GdInP4WO16 (No. 33) was studied in ML-r²SCAN+rVV10, where its incompressibility equals 62 GPa.